# A fitted model's guesses for real and hypothetical materials (not simulated directly)

Q: What does ML-DFT-r2SCAN give for a Mn1 Te1(2 1 0) slab (space group No. 225) (from the bulk band edges)?
A: The ionization potential (IP) is 4.6 eV.

Q: What does ML-DFT-HSE06 give for the (001) surface of MgV2O6 (space group C2/m) (from the bulk band edges)?
A: The ionization potential (IP) is 7.9 eV.

Task: estimate the ML-DFT-HSE06 result for the (001) surface of CuIn2AsSe2 (space group P1) (from the bulk band edges).
Answer: ionization potential (IP) 5.4 eV

Task: estimate the ML-r2SCAN+U result for an Al1 Co1 O4 Zn1(0 0 1) slab (space group No. 91) (from the bulk band edges).
Answer: ionization potential (IP) 6.2 eV

Q: What does ML-DFT-r2SCAN give for the (100) surface of InSbS (space group Pbam) (from the bulk band edges)?
A: The ionization potential (IP) is 5.5 eV.

Task: estimate the ML-DFT-r2SCAN result for the (210) surface of CoTlS (space group P213) (from the bulk band edges).
Answer: ionization potential (IP) 4.4 eV

Q: What does ML-DFT-HSE06 give for the (001) surface of WLaO4·H2O (space group P-1) (from the bulk band edges)?
A: The ionization potential (IP) is 5.3 eV.

Q: What does ML-DFT-HSE06 give for the (0001) surface of SnP3O9 (space group P312) (from the bulk band edges)?
A: The ionization potential (IP) is 7.7 eV.